According to ML-r2SCAN, Hf2 Te2 W1 [I4/mmm] (remark: without LO-TO splitting) has a top zone-centre optical mode of 203 cm-1. According to ML-r2SCAN, Gd1 O7 Sc1 Ta1 Y1 [Imma] (remark: without LO-TO splitting) has a top zone-centre optical mode of 835 cm-1. According to ML-r2SCAN+rVV10, KAl(NH2)4 [P4/n] (remark: without LO-TO splitting) has a top zone-centre optical mode of 3710 cm-1. At the ML-r2SCAN level, Cu1 F2 O2 Sr2 [I4/mmm] (remark: without LO-TO splitting) shows a top zone-centre optical mode of 510 cm-1. According to ML-r2SCAN, Al1 F1 Se1 [P4_2/mmc] (remark: without LO-TO splitting) has a top zone-centre optical mode of 570 cm-1. According to ML-r2SCAN, Al3 Ni3 Si4 [Im-3m] (remark: without LO-TO splitting) has a top zone-centre optical mode of 409 cm-1. At the ML-r2SCAN+U level, Ir1 K2 O3 Po1 S3 [I-4m2] (remark: without LO-TO splitting) shows a top zone-centre optical mode of 917 cm-1. According to ML-r2SCAN, O8 Ra3 Si2 Sr1 [C2/c] (remark: without LO-TO splitting) has a top zone-centre optical mode of 957 cm-1. At the ML-HSE06+D3 level, As1 Ir1 S3 [Pnma] (remark: without LO-TO splitting) shows a top zone-centre optical mode of 426 cm-1. According to ML-r2SCAN, Ag4 Cd1 Cu3 F12 [P1] (remark: without LO-TO splitting) has a top zone-centre optical mode of 499 cm-1. According to ML-r2SCAN, Cr1 O3 [Fd-3m] (remark: without LO-TO splitting) has a top zone-centre optical mode of 1091 cm-1. At the ML-r2SCAN+rVV10 level, Mn1 S8 Zr3 [R-3m] (remark: without LO-TO splitting) shows a top zone-centre optical mode of 346 cm-1. At the ML-r2SCAN+rVV10 level, Mg3 Se4 Si1 [P6_3mc] (remark: without LO-TO splitting) shows a top zone-centre optical mode of 388 cm-1. At the ML-r2SCAN level, Lu5 Si4 [Cmmm] (remark: without LO-TO splitting) shows a top zone-centre optical mode of 381 cm-1. According to ML-r2SCAN, Mn1 S3 Zn2 [Cc] (remark: without LO-TO splitting) has a top zone-centre optical mode of 325 cm-1. At the ML-r2SCAN level, O2 Se1 Sm2 [P-3m1] (remark: without LO-TO splitting) shows a top zone-centre optical mode of 436 cm-1. According to ML-HSE06, Al2In3GaN6 [P21/m] (remark: without LO-TO splitting) has a top zone-centre optical mode of 759 cm-1. According to ML-r2SCAN+rVV10, K3Al6Br14Cl7 [I-42d] (remark: without LO-TO splitting) has a top zone-centre optical mode of 509 cm-1. At the ML-r2SCAN level, B5 Co6 F3 O15 [P6_3/m] (remark: without LO-TO splitting) shows a top zone-centre optical mode of 1413 cm-1. According to ML-r2SCAN, K1 Na1 Nd1 O5 Sb1 [P4/nmm] (remark: without LO-TO splitting) has a top zone-centre optical mode of 743 cm-1. At the ML-r2SCAN level, Ge1 O20 Sb12 [I23] (remark: without LO-TO splitting) shows a top zone-centre optical mode of 750 cm-1. According to ML-r2SCAN, Ti3Nb3SiGe [P63/mmc] (remark: without LO-TO splitting) has a top zone-centre optical mode of 373 cm-1. According to ML-r2SCAN+U+rVV10, Cr3 O8 W1 [P-1] (remark: without LO-TO splitting) has a top zone-centre optical mode of 825 cm-1. At the ML-r2SCAN+U+rVV10 level, Ca1 K4 Ni1 O4 [I4/mmm] (remark: without LO-TO splitting) shows a top zone-centre optical mode of 669 cm-1. According to ML-r2SCAN+rVV10, Cs2 Mn1 Sn1 Te4 [Fddd] (remark: without LO-TO splitting) has a top zone-centre optical mode of 214 cm-1. At the ML-r2SCAN level, Ir3O3S [R-3] (remark: without LO-TO splitting) shows a top zone-centre optical mode of 670 cm-1. According to ML-r2SCAN, NiZr(BO3)2 [Pmc21] (remark: without LO-TO splitting) has a top zone-centre optical mode of 1269 cm-1. At the ML-r2SCANh level, Ti3GeO8 [P21/c] (remark: without LO-TO splitting) shows a top zone-centre optical mode of 841 cm-1. According to ML-r2SCANh, SrMg2Al2N4 [Cm] (remark: without LO-TO splitting) has a top zone-centre optical mode of 788 cm-1. According to ML-r2SCAN+rVV10, La2 N1 [R-3m] (remark: without LO-TO splitting) has a top zone-centre optical mode of 349 cm-1. At the ML-HSE06 level, Dy4 O14 Pt1 Ti3 [P1] (remark: without LO-TO splitting) shows a top zone-centre optical mode of 790 cm-1. At the ML-r2SCAN level, As1 Ba3 Mn4 Pr8 Te20 [Ccce] (remark: without LO-TO splitting) shows a top zone-centre optical mode of 219 cm-1.